Surrogate-model predictions

| Compound | Theory | Work of separation [J/m²] |
|---|---|---|
| film of cubic Ca(100) on cubic Mo3Si(100) | ML-r²SCAN+rVV10 | 2.29 |